ML estimates.

glassy As$_{29}$Sc$_{13}$Se$_{58}$ | ML-r²SCAN+D3 (remark: a learned potential made the glass) | energy of formation per atom -0.3 eV per atom
glassy 80.2SiO$_{2}$–19.8Al$_{2}$O$_{3}$ (mol%) | ML-DFT-r2SCAN (remark: a learned potential made the glass) | energy of formation per atom -3.0 eV per atom
glassy Si$_{0.52}$La$_{0.48}$O$_{0.955}$N$_{0.537}$ | ML-DFT-r2SCAN (remark: a learned potential made the glass) | energy of formation per atom -2.6 eV per atom
amorphous As15Sb7Se78 | ML-r²SCAN+D3 (remark: a learned potential made the glass) | energy of formation per atom 0.0 eV per atom
amorphous Si83Y17 oxide | ML-DFT-r2SCAN (remark: a learned potential made the glass) | energy of formation per atom -3.0 eV per atom
glassy 89.5SiO$_{2}$–5.5Ta$_{2}$O$_{5}$–5Y$_{2}$O$_{3}$ (mol%) | ML-DFT-r2SCAN (remark: a learned potential made the glass) | energy of formation per atom -3.0 eV per atom
glassy Ge$_{32}$Sb$_{9}$Te$_{59}$ | ML-r²SCAN+D3 (remark: a learned potential made the glass) | energy of formation per atom 0.0 eV per atom
glassy 61.1SiO$_{2}$–20.1Al$_{2}$O$_{3}$–12.5Sc$_{2}$O$_{3}$–6.2La$_{2}$O$_{3}$ (mol%) | ML-DFT-r2SCAN (remark: a learned potential made the glass) | energy of formation per atom -3.2 eV per atom
amorphous Si28Ge9Sb10S37Se16 | ML-r²SCAN+D3 (remark: a learned potential made the glass) | energy of formation per atom -0.4 eV per atom
glassy Si$_{0.78}$Ta$_{0.22}$O$_{1.696}$N$_{0.276}$ | ML-DFT-r2SCAN (remark: a learned potential made the glass) | energy of formation per atom -2.6 eV per atom
glassy Ge$_{18}$Si$_{10}$As$_{10}$Se$_{62}$ | ML-r²SCAN+D3 (remark: a learned potential made the glass) | energy of formation per atom -0.2 eV per atom
glassy Sb$_{21}$Te$_{64}$S$_{15}$ | ML-r²SCAN+D3 (remark: a learned potential made the glass) | energy of formation per atom 0.0 eV per atom
glassy Zn$_{29}$Si$_{13}$Se$_{40}$S$_{18}$ | ML-r²SCAN+D3 (remark: a learned potential made the glass) | energy of formation per atom -0.7 eV per atom
amorphous As25Ge18Sb17Te40 | ML-r²SCAN+D3 (remark: a learned potential made the glass) | energy of formation per atom 0.1 eV per atom
glassy Ge$_{59}$Si$_{8}$Te$_{15}$Se$_{18}$ | ML-r²SCAN+D3 (remark: a learned potential made the glass) | energy of formation per atom 0.0 eV per atom
glassy Ga$_{15}$Si$_{19}$As$_{53}$Se$_{13}$ | ML-r²SCAN+D3 (remark: a learned potential made the glass) | energy of formation per atom -0.2 eV per atom
glassy Si$_{0.97}$Al$_{0.03}$O$_{1.055}$N$_{0.62}$ | ML-DFT-r2SCAN (remark: a learned potential made the glass) | energy of formation per atom -2.1 eV per atom
glassy 50.3MgO–42.8SiO$_{2}$–7Ta$_{2}$O$_{5}$ (mol%) | ML-DFT-r2SCAN (remark: a learned potential made the glass) | energy of formation per atom -2.9 eV per atom
glassy 34.3Y$_{2}$O$_{3}$–60.1SiO$_{2}$–5.6La$_{2}$O$_{3}$ (mol%) | ML-DFT-r2SCAN (remark: a learned potential made the glass) | energy of formation per atom -3.4 eV per atom
glassy 55.1Al$_{2}$O$_{3}$–30.5SiO$_{2}$–14.4La$_{2}$O$_{3}$ (mol%) | ML-DFT-r2SCAN (remark: a learned potential made the glass) | energy of formation per atom -3.2 eV per atom
glassy Sb$_{27}$As$_{18}$Te$_{55}$ | ML-r²SCAN+D3 (remark: a learned potential made the glass) | energy of formation per atom 0.0 eV per atom
glassy As$_{20}$Sb$_{21}$Te$_{59}$ | ML-r²SCAN+D3 (remark: a learned potential made the glass) | energy of formation per atom 0.1 eV per atom
glassy Ge$_{21}$Sb$_{6}$Se$_{73}$ | ML-r²SCAN+D3 (remark: a learned potential made the glass) | energy of formation per atom -0.1 eV per atom
glassy 83Ga$_{2}$O$_{3}$–11Y$_{2}$O$_{3}$–6Ta$_{2}$O$_{5}$ (mol%) | ML-DFT-r2SCAN (remark: a learned potential made the glass) | energy of formation per atom -2.4 eV per atom